Estimates from a network trained on simulations for possibly hypothetical materials (not simulated directly).

Crystal; Symmetry; Method; Remark; Estimated band gap [eV]
triclinic C₆H₁₂K₂FeCl₈O₁₆; P-1; ML-HSE06 hybrid DFT; -; 2.23
orthorhombic C₃H₇CdNO₆; Pna2₁; ML-DD-r²SCANH with spin-orbit coupling; -; 8.72
tetragonal BeSnP₂; P-4m2; ML-HSE06 hybrid DFT; -; 1.27
triclinic C₁₄H₂₄N₆Rb₂; P-1; ML-HSE06 hybrid DFT; -; 4.64
GeP2Se4; R-3m; ML-HSE06+D3; -; 0.56
monoclinic LaYMg₂SiTeO₉; P2₁/m; ML-DD-RSH-CAM with spin-orbit coupling; -; 5.57
trigonal Gd₂PoS₂; P-3m1; ML-HSE06 hybrid DFT; -; 2.03
triclinic Y₁₆TaVO₂₈F₆; P1; ML-HSE06 hybrid DFT; -; 3.31
trigonal SrYZnGe; P-3; ML-HSE06 hybrid DFT; -; 0.00
cubic Fr₂LiYI₆; Fm-3m; ML-HSE06 hybrid DFT; -; 3.99
monoclinic Ag₂CdYSe₂S₂; Pc; ML-HSE06 hybrid DFT; -; 0.00
triclinic CaCrP₂O₇; P-1; ML-HSE06 hybrid DFT; -; 4.31
orthorhombic Tl₃SbSe₃; Pbam; ML-G0W0 with spin-orbit coupling; -; 1.02
tetragonal CdGa₂GeAs₄; I-42m; ML-HSE06+D3; -; 0.84
tetragonal Ba₃SrZr₄O₁₁Te; P4/nmm; ML-HSE06 hybrid DFT; -; 2.63
KSc3Ag2I4Cl8; R3; ML-HSE06 hybrid DFT; -; 3.49
orthorhombic W₂TeI₂; Cmcm; ML-HSE06 hybrid DFT; -; 0.85
tetragonal Li₇AsN₄; P4₂/nmc; ML-HSE06 hybrid DFT; -; 3.85
PrTa3O9; P42/nnm; ML-HSE06 hybrid DFT; 4f levels left out; 4.00
LiTaO2F2; P21/m; ML-HSE06 hybrid DFT; -; 5.79
triclinic Mg₂CdZn₂S₅; P1; ML-DD-RSH-CAM with spin-orbit coupling; -; 4.36
rhombohedral LiBa₃CoO₆; R-3c; ML-HSE06 hybrid DFT; -; 1.79
orthorhombic AuMgSe₂; Imm2; ML-HSE06 hybrid DFT; -; 0.00
cubic ZrPtSn; F-43m; ML-GW (G₀W₀@r²SCAN); -; 1.34